At the ML-r2SCAN with HSE06's shift level, amorphous Ge27As29Sb16Te28 (remark: a learned potential made the glass; this method failed a lab check) shows a predicted Tauc gap of 0.42 eV.
At the ML-r2SCAN with HSE06's shift level, glassy Al2O3–SiO2–La2O3 (52 mol% Al2O3, 42.5 mol% SiO2, 5.5 mol% La2O3) (remark: a learned potential made the glass; this method failed a lab check) shows a predicted Tauc gap of 6.51 eV.
At the ML-r2SCAN with HSE06's shift level, glassy BaO–Sc2O3–ZrO2 (77.8 mol% BaO, 8.1 mol% Sc2O3, 14.1 mol% ZrO2) (remark: a learned potential made the glass; this method failed a lab check) shows a predicted Tauc gap of 4.21 eV.
At the ML-r2SCAN with HSE06's shift level, amorphous Ba48Ti38Ge8Si6 oxide (remark: a learned potential made the glass; this method failed a lab check) shows a predicted Tauc gap of 4.81 eV.
At the ML-r2SCAN with HSE06's shift level, glassy Ge24Sb15Te34Se27 (at.%) (remark: a learned potential made the glass; this method failed a lab check) shows a predicted Tauc gap of 0.85 eV.
According to ML-r2SCAN with HSE06's shift, glassy Ge15Si27Sb4S54 (at.%) (remark: a learned potential made the glass; this method failed a lab check) has a predicted Tauc gap of 1.72 eV.
At the ML-r2SCAN with HSE06's shift level, glassy La2O3–Sc2O3 (72 mol% La2O3, 28 mol% Sc2O3) (remark: a learned potential made the glass; this method failed a lab check) shows a predicted Tauc gap of 5.04 eV.
According to ML-r2SCAN with HSE06's shift, glassy Sn20Ge28Si41Se11 (at.%) (remark: a learned potential made the glass; this method failed a lab check) has a predicted Tauc gap of 0.56 eV.
At the ML-r2SCAN with HSE06's shift level, glassy Pb9Ge18Te73 (at.%) (remark: a learned potential made the glass; this method failed a lab check) shows a predicted Tauc gap of 0.54 eV.
At the ML-r2SCAN with HSE06's shift level, glassy Mg9Sb38Se49S4 (at.%) (remark: a learned potential made the glass; this method failed a lab check) shows a predicted Tauc gap of 1.40 eV.
At the ML-r2SCAN with HSE06's shift level, amorphous Mg39Si32La29 oxide (remark: a learned potential made the glass; this method failed a lab check) shows a predicted Tauc gap of 6.10 eV.
At the ML-r2SCAN with HSE06's shift level, glassy TiO2–Ta2O5–TeO2–SiO2 (35.6 mol% TiO2, 14.9 mol% Ta2O5, 25.3 mol% TeO2, 24.1 mol% SiO2) (remark: a learned potential made the glass; this method failed a lab check) shows a predicted Tauc gap of 4.09 eV.
At the ML-r2SCAN with HSE06's shift level, glassy Sn13As10Te65Se12 (at.%) (remark: a learned potential made the glass; this method failed a lab check) shows a predicted Tauc gap of 0.44 eV.
At the ML-r2SCAN with HSE06's shift level, glassy SiO2–BaO (84 mol% SiO2, 16 mol% BaO) (remark: a learned potential made the glass; this method failed a lab check) shows a predicted Tauc gap of 6.53 eV.
According to ML-r2SCAN with HSE06's shift, amorphous Sn28Ge31S41 (remark: a learned potential made the glass; this method failed a lab check) has a predicted Tauc gap of 0.60 eV.
At the ML-r2SCAN with HSE06's shift level, amorphous Si94Nb6 oxynitride with 22% N (remark: a learned potential made the glass; this method failed a lab check) shows a predicted Tauc gap of 4.12 eV.
At the ML-r2SCAN with HSE06's shift level, amorphous Ge20Sb9Se64Te7 (remark: a learned potential made the glass; this method failed a lab check) shows a predicted Tauc gap of 1.54 eV.
According to ML-r2SCAN with HSE06's shift, amorphous La50Hf37Zr13 oxide (remark: a learned potential made the glass; this method failed a lab check) has a predicted Tauc gap of 5.33 eV.
According to ML-r2SCAN with HSE06's shift, glassy SiO2–SrO–Al2O3 (81.1 mol% SiO2, 13.7 mol% SrO, 5.3 mol% Al2O3) (remark: a learned potential made the glass; this method failed a lab check) has a predicted Tauc gap of 6.82 eV.
According to ML-r2SCAN with HSE06's shift, amorphous As94Zr6 oxide (remark: a learned potential made the glass; this method failed a lab check) has a predicted Tauc gap of 4.45 eV.
At the ML-r2SCAN with HSE06's shift level, amorphous P63Al24Ge13 oxide (remark: a learned potential made the glass; this method failed a lab check) shows a predicted Tauc gap of 6.24 eV.
At the ML-r2SCAN with HSE06's shift level, glassy Al2O3–TiO2–MgO (55 mol% Al2O3, 29.5 mol% TiO2, 15.5 mol% MgO) (remark: a learned potential made the glass; this method failed a lab check) shows a predicted Tauc gap of 4.41 eV.
At the ML-r2SCAN with HSE06's shift level, amorphous Si82Ta18 oxide (remark: a learned potential made the glass; this method failed a lab check) shows a predicted Tauc gap of 5.61 eV.
According to ML-r2SCAN with HSE06's shift, glassy Ge43Sb28Te29 (at.%) (remark: a learned potential made the glass; this method failed a lab check) has a predicted Tauc gap of 0.27 eV.
At the ML-r2SCAN with HSE06's shift level, glassy TeO2–Ta2O5 (81.7 mol% TeO2, 18.3 mol% Ta2O5) (remark: a learned potential made the glass; this method failed a lab check) shows a predicted Tauc gap of 3.72 eV.
According to ML-r2SCAN with HSE06's shift, glassy Al2O3–Lu2O3–SiO2 (66.4 mol% Al2O3, 20.6 mol% Lu2O3, 13.1 mol% SiO2) (remark: a learned potential made the glass; this method failed a lab check) has a predicted Tauc gap of 5.71 eV.
According to ML-r2SCAN with HSE06's shift, glassy La2O3–Nb2O5–HfO2 (68.5 mol% La2O3, 16.7 mol% Nb2O5, 14.8 mol% HfO2) (remark: a learned potential made the glass; this method failed a lab check) has a predicted Tauc gap of 4.69 eV.
At the ML-r2SCAN with HSE06's shift level, glassy Ge3Si6Te7Se84 (at.%) (remark: a learned potential made the glass; this method failed a lab check) shows a predicted Tauc gap of 1.37 eV.
According to ML-r2SCAN with HSE06's shift, glassy As28Sb55S17 (at.%) (remark: a learned potential made the glass; this method failed a lab check) has a predicted Tauc gap of 0.31 eV.
At the ML-r2SCAN with HSE06's shift level, glassy Al0.59Mg0.41O1.2N0.06 (remark: a learned potential made the glass; this method failed a lab check) shows a predicted Tauc gap of 4.65 eV.
According to ML-r2SCAN with HSE06's shift, amorphous Ge27As19Te16Se38 (remark: a learned potential made the glass; this method failed a lab check) has a predicted Tauc gap of 1.01 eV.
According to ML-r2SCAN with HSE06's shift, amorphous Al51Si49 oxide (remark: a learned potential made the glass; this method failed a lab check) has a predicted Tauc gap of 6.26 eV.